Calculated results with some random noise added

Q: What does approximate HSE06 give for Ti replacing an Al atom paired with a H_i interstitial in α-Al2O3?
A: The position of the +1/0 level above the VBM is 4.32 eV.

Q: What does approximate HSE06 give for the 1NN complex of the V_O defect with Nb substituting for Ti in tetragonal SrTiO3 (remark: sensitive to the host's soft mode; the perfect host can distort, which the reference lacks)?
A: The binding energy with the Fermi level at mid-gap is -0.51 eV.